Cr3W on amorphous Al2O3; ML-r2SCAN (remark: a learned potential made the glass); unrelaxed work of separation: 2.6 J/m²
aluminium antimonate (AlSbO4) (Cmmm, orthorhombic), (010) surface; ML-r2SCAN; ionization potential: 8.1 eV